ML estimates for real and hypothetical materials:

Calculations on monolayer ZrS₂ on a Ta₂Se electrode with ML-r2SCAN+rVV10 yield a unrelaxed work of separation of 0.43 J/m².